A fitted model's guesses for real and hypothetical materials

HfV6In4 (space group R-3m); ML-r²SCAN; estimated energy gap: 0.00 eV
tetragonal GaZn2BiAg2Te2S12 (space group I41/acd), (112) face; ML-r²SCAN; E_surf: 0.32 J/m²
trigonal Ir3Al2ScFe6O18 (space group P-31m); ML-r²SCAN; modulus of rigidity: 77 GPa
tetragonal AuCa4Sb3 (space group I-4), (110) face; ML-r²SCAN; E_surf: 0.58 J/m²
monoclinic ordered SrTe0.25Se0.75 (space group P2/c); ML-r2SCAN and r2SCAN+rVV10; static εr: 10.5
LaBiGeO6 (space group P312); ML-PBE0; estimated energy gap: 4.42 eV
monoclinic palladium(II) sulfate (space group Cc), (110) face; ML-r²SCAN; E_surf: 0.50 J/m²
junction between In0.875Ga0.125As0.5625P0.4375 and Zn0.125Mg0.875Se, coherently strained to (001)-oriented In0.375Al0.625As; ML-HSE06+SOC (remark: this method failed a lab check); Ec(Zn0.125Mg0.875Se) - Ec(In0.875Ga0.125As0.5625P0.4375): 0.89 eV
tetragonal Ni6V3Hf9B6N10 (space group I-4); ML-r²SCAN; modulus of rigidity: 167 GPa
junction between In0.875Ga0.125As and CdSe0.875Te0.125, coherently strained to (001)-oriented GaSb; ML-HSE06+SOC (remark: this method failed a lab check); Ev(In0.875Ga0.125As) - Ev(CdSe0.875Te0.125): 0.61 eV
monoclinic ZrY2CaS6 (space group C2/m), (20-1) face; ML-r2SCAN+rVV10; E_surf: 0.61 J/m²
Ba2ErCl7 (space group P21/c); ML-r2SCAN+rVV10; mh*: 7.2 mₑ